# Learned estimates of DFT results for real and hypothetical materials (not simulated directly)

With ML-r²SCAN, quasi-harmonic to first order, we obtain for ordered Mg0.25Zn0.75Se (P-43m, No. 215) an average linear CTE at 300 K (r2SCAN) of 7.4 ×10⁻⁶ K⁻¹.
With ML-r²SCAN+rVV10, we obtain for TiAl(101) on Si-ended CoSi(111) (FeSi structure) (remark: this method failed a lab check) an interfacial cleavage energy of 3.75 J m⁻².